Estimates for ideal, clean interfaces

Formula  Method  Work of separation [J/m²]
cubic yttrium dodecaboride (111) on top of rutile ruthenium dioxide (101)  ML-r2SCAN+rVV10  4.15
Pm-3n W(100) on Pnma NiGe(001)  ML-r2SCAN+rVV10  3.97
tetragonal CuAu (101) on top of monoclinic Pt5Se4 (001)  ML-r2SCAN+rVV10  1.57
orthorhombic yttrium monosilicide (010) on top of hexagonal tantalum disulfide (0001)  ML-r2SCAN+rVV10  2.35
cubic lanthanum monoselenide (100) on top of cubic iridium (111)  ML-r2SCAN+rVV10  2.81
rhombohedral Pt3Te4 (0001) on top of tantalum nitride (10-11) [P-62m]  ML-r2SCAN+rVV10  1.08
P42/nmc Nb4O5(201) on P-3m1 Co2AlSi2(0001)  ML-r2SCAN+rVV10  1.85
Pbcn Mo2C(101) on P4/mmm MnPt(110)  ML-r2SCAN+rVV10  3.65